Surrogate-model predictions

crystal, method, remark, result
orthorhombic SrH2 (011)/tetragonal CsN3 (100) stack, estimated r²SCAN+rVV10, -, work of separation per unit area 0.76 J/m²
L12 ThRh3 (100)/cubic LuPd (110) stack, estimated r²SCAN+rVV10, -, work of separation per unit area 4.28 J/m²
trigonal MgI2 (0001)/cubic Rb2O (111) stack, estimated r²SCAN+rVV10, -, work of separation per unit area 0.22 J/m²
tetragonal W5Si3 (100)/hexagonal Ru (0001) stack, estimated r²SCAN+rVV10, -, work of separation per unit area 3.45 J/m²
Zn(0001) on LiYF4(101) (scheelite structure), estimated r²SCAN+rVV10, this method failed a lab check: a work of adhesion's change between two substrates, interface separation energy 0.3 J/m²
hexagonal Ti2AlC (0001)/tetragonal AgLaOS (001) stack, estimated r²SCAN+rVV10, this method failed a lab check: work of separation, work of separation per unit area 3.15 J/m²
Fm-3m Pd(111) on Pmmm KAuO2(001), estimated r²SCAN+rVV10, this method failed a lab check: work of separation, work of separation per unit area 0.46 J/m²
monoclinic Ta2O5 (100)/orthorhombic FeP2 (010) stack, estimated r²SCAN+rVV10, -, work of separation per unit area 1.4 J/m²
I-42m NiSi3P4(100) on R-3c LaAlO3(01-12), estimated r²SCAN+rVV10, -, work of separation per unit area 1.38 J/m²
hexagonal WB2 (0001)/orthorhombic GeSe (100) stack, estimated r²SCAN+rVV10, this method failed a lab check: work of separation, work of separation per unit area 2.66 J/m²
tetragonal WSi2 (101)/B2 ErMg (110) stack, estimated r²SCAN+rVV10, -, work of separation per unit area 3.22 J/m²
Zn(0001) on Y2O3(110) (bixbyite structure), estimated r²SCAN+rVV10, this method failed a lab check: a work of adhesion's change between two substrates, interface separation energy 1.12 J/m²
P6/mmm YB2(11-20) on P6/mmm SrAg5(0001), estimated r²SCAN+rVV10, -, work of separation per unit area 2.14 J/m²
Cmcm CrB(021) on Pna21 CdP2(100), estimated r²SCAN+rVV10, this method failed a lab check: work of separation, work of separation per unit area 2.37 J/m²
B2 TbMg (100)/hexagonal PdTe (10-10) stack, estimated r²SCAN+rVV10, -, work of separation per unit area 2.96 J/m²
cubic TbHg (100)/tetragonal Nb21S8 (110) stack, estimated r²SCAN+rVV10, -, work of separation per unit area 3.12 J/m²
oP10-CrB4 (101)/cubic BaMoO3 (110) stack, estimated r²SCAN+rVV10, -, work of separation per unit area 1.9 J/m²
cubic GeTe (110)/monoclinic As2S3 (010) stack, estimated r²SCAN+rVV10, -, work of separation per unit area 0.34 J/m²
fcc Ag (100)/cubic ScSe (100) stack, estimated r²SCAN+rVV10, -, work of separation per unit area 0.99 J/m²
cubic CoGa (110)/wurtz-stannite Cu2CdSiS4 (010) stack, estimated r²SCAN+rVV10, this method failed a lab check: work of separation, work of separation per unit area 1.04 J/m²
fcc Al (111)/orthorhombic PbZrO3 (011) stack, estimated r²SCAN+rVV10, this method failed a lab check: work of separation, work of separation per unit area 1.28 J/m²
Fm-3m BaSe(100) on P4/nmm NdOCl(001), estimated r²SCAN+rVV10, -, work of separation per unit area 0.26 J/m²
Na(110) on V-ended V3Si(001) (A15 structure), estimated r²SCAN+rVV10, "this method has passed no lab check, and failed one on pairs that react", interface separation energy 1.13 J/m²
cubic GaAs (111)B/wurtz-stannite Cu2HgSiSe4 (010) stack, estimated r²SCAN+rVV10, -, work of separation per unit area 0.52 J/m²
rock-salt InTe (111)/rhombohedral Ti2O3 (0001) stack, estimated r²SCAN+rVV10, -, work of separation per unit area 1.54 J/m²
Fm-3m LuS(100) on Fm-3m HfB12(100), estimated r²SCAN+rVV10, -, work of separation per unit area 2.88 J/m²
bcc Ra (110)/hexagonal AuSn (0001) stack, estimated r²SCAN+rVV10, -, work of separation per unit area 2.12 J/m²
Al3Sc (111) coating on MgB2 (10−11) (aluminium diboride type), estimated r²SCAN+rVV10, "this method has passed no lab check, and failed one on pairs that react", interface separation energy 2.5 J/m²
C2/m BaBiO3(10-1) on Pnma LaYO3(001), estimated r²SCAN+rVV10, -, work of separation per unit area 2.13 J/m²
C15 YNi2 (110)/monoclinic LuNbO4 (010) stack, estimated r²SCAN+rVV10, this method failed a lab check: work of separation, work of separation per unit area 1.65 J/m²
orthorhombic PtSi (100)/C15 YNi2 (100) stack, estimated r²SCAN+rVV10, -, work of separation per unit area 3.94 J/m²
fluorite-type PtIn2 (110)/FeB-type ZrGe (110) stack, estimated r²SCAN+rVV10, -, work of separation per unit area 1.91 J/m²